Surrogate-model predictions for materials that may not exist (not first-principles results):

* magnesium tetraboride (MgB₄) (Pnma, #62): ML-r2SCAN mean linear thermal expansion at 300 K 6.0 ppm/K
* Al3Cl8 (C2/m): ML-r2SCAN+U+rVV10 hole mass 9.0 m_e
* Hf2Ta2HgSi (F222), (001) surface: ML-r2SCAN surface energy 2.12 J/m²
* RbMg₆Ti₈N₉ (Pm, #6): ML-r2SCAN formation energy -1.34 eV per atom
* BaSeS₃ (Pnma, #62): ML-r2SCAN+rVV10 mean lattice thermal conductivity with one isotope of each element at 300 K by the Boltzmann equation in r2SCAN 1.20 W/(m K)
* TlYCd₂O₇ (Imma, #74): ML-r2SCAN+U estimated band gap 0.58 eV
* 4H-SiC(0001̄)/Hf₅Ge₃ interface: ML-r2SCAN with HSE06 band edges (remark: this method failed a lab check) electron barrier 1.15 eV
* Tm₃Y₁₃O₂₄ (P1, #1), oxygen-site vacancy: ML-r2SCAN with HSE06 band edges (remark: further charges may be stable; 4f levels left out) transition level above valence band (0/-1) 5.37 eV
* Ga(111) on NiSi(111): ML-r2SCAN+rVV10 (remark: this method failed a lab check) work of separation 2.68 J/m²
* a-Te₆₄Se₂₄Ga₇As₅: ML-HSE06 (remark: a learned potential made the glass) estimated gap without tail states 1.29 eV
* Sr3Y2Mo4O16 (P1): ML-r2SCAN+U estimated band gap 1.15 eV
* K₂Na₂CoSe₃ (P3m1, #156): ML-r2SCAN+U estimated band gap 1.73 eV
* a-SiO₂/(Ca,Zr)O_x/a-HfO₂ (interlayer with Ca:Zr = 50:50 and 10.9×10¹⁴ cations cm⁻²): ML-r2SCAN (remark: a learned potential made the glass; this method failed a lab check; the HfO2 is largely crystalline) threshold shift -0.494 V
* Ca2N (P-3m1), (01-13) surface: ML-r2SCAN work function 2.66 eV
* Hf₂Si(001) on Bi₂Te₃(0001): ML-r2SCAN+rVV10 (remark: this method failed a lab check) work of separation 2.30 J/m²
* PbO(001)–Pb(001) interface: ML-r2SCAN+rVV10 (remark: this method failed a lab check) work of separation 0.30 J/m²